| formula | symmetry | functional | remark | result |
|---|---|---|---|---|
| Ta0.31As0.11Se0.58 glass | - | ML-r2SCAN+rVV10 | a learned potential made the glass | density 7.4 g/cm³ |
| Ce2O14Si5 | No. 118 | ML-PBE0 | - | formation energy -3.1 eV/atom |
| NiRu4CuGa2 | P4/mmm | ML-r²SCAN | - | bulk modulus 234 GPa |
| Ti0.92Al0.08O1.96 glass | - | ML-r2SCAN+rVV10 | a learned potential made the glass | density 3.9 g/cm³ |
| GaMg14Si | No. 38 | ML-r²SCAN | - | plasma frequency 5.2 eV |
| DyGaPt | No. 62 | ML-r²SCAN | - | resistivity at 300 K 36 μΩ cm |
| MnF6Ge | P6/mmm | ML-r²SCAN | - | bulk modulus 51 GPa |
| Br3Tb | No. 194 | ML-r2SCAN+rVV10 | - | formation energy -2.0 eV/atom |